All values below are estimates from a machine-learned model of what the named method would give, not calculations or measurements. Some random noise has been added.

Turning to the Ga/Si(110) interface with a single Bi atom replacing Si (remark: an idealized interface), the ML-r2SCAN interfacial dopant segregation energy amounts to -1.13 eV.
We report the ML-r2SCAN+rVV10 work of separation for Pb(001) deposited over Cl at 8.6 atoms per nm² on TaN-terminated ε-TaN-structured TaN(11-21) (remark: this method has passed no lab check, and failed one on pairs that react) as 0.42 J m-2.
For the (V$_\text{As}$ + Hf$_\text{i}$) complex in cubic BAs (F$\bar{4}$3m, cubic), the binding energy for neutral defects (isolated defects minus complex) at the ML-HSE06 level of theory is 4.6 eV.
In this work, the binding energy (positive if they attract) (between neutral defects) for the Vac_In-S_i associate in InGaZnO4 (indium gallium zinc oxide) (P2/m, an ordered alloy) at the ML-HSE06 level is 6.35 eV.
At the ML-HSE06 level, the full dissociation energy (cost of separating the cluster into a vacancy and individual dopants, all neutral) for a dopant-vacancy complex of composition TeSe3V in diamond cubic Si is about 10.55 eV.
The predicted total binding energy (neutral cluster relative to all its separate neutral parts, positive if bound) for a vacancy decorated with three As and one Ga on adjacent substitutional sites in diamond-cubic Ge (Fd-3m), using ML-HSE06, is 5.22 eV.
This section concerns O substituting for Se with P at a site normally held by Se as its nearest neighbour in single-layer WSe2, whose pair binding strength (energy by which the neutral pair lies below its separate neutral constituents) in ML-HSE06 is 0.1 eV.
For the pairing energy (energy cost of separating the pair) for neutral defects of a complex of boron replacing hafnium and silver replacing hafnium in orthorhombic HfO2 (Pca2_1), ML-HSE06 yields 0.7 eV.
In this work, the binding energy of the complex (positive if bound) for neutral pair from neutral constituents for the complex formed by a vacancy on the strontium sublattice and a niobium interstitial in tetragonal SrTiO3 (I4/mcm) at the ML-HSE06 level is 7.5 eV.
The value we adopt for the ML-r2SCAN interfacial dopant segregation energy of one Zn atom in place of a host Si atom at the boundary between Si(111) and a film of Bi (arsenic type) (remark: an idealized interface) is about -1.49 eV.
Note that the ML-HSE06 total binding energy (fully separated minus clustered, neutral charge states throughout) for a complex of one vacancy and one Mg and two B on adjoining lattice sites in silicon is 3.4 eV.
Question: For Cu(001) on Mo2N(001) with a sheet density of 4.4e14 C atoms per cm² trapped beneath the film (remark: this method has passed no lab check, and failed one on pairs that react), what is the work of separation after relaxation in ML-r2SCAN+rVV10? Answer: about 2.2 J m-2.
Property: pairing energy (positive = bound) for neutral defects; system: vanadium on Al's site next to interstitial Au in wurtzite AlN (P63mc); ML-HSE06 value: about 3.4 eV.
ML-HSE06 puts the pair binding energy (neutral defects, energy cost of separating the pair) for the Sr-Sc pair (SrAl–ScAl) in θ-Al2O3 at -0.2 eV.
Here the relaxed interfacial work of separation for the CuAu(101)/4H-structured SiC(10-10) interface with H at an areal density of 12.1 nm^-2 (remark: this method failed its lab check) is given by ML-r2SCAN+rVV10 as 0.35 J m-2.
[ML-HSE06] The Eb (neutral pair from neutral constituents, positive means attraction) for the Naᵢ-Znᵢ associate in quartz (O₂Si) (P3₂21) is 0.8 eV.
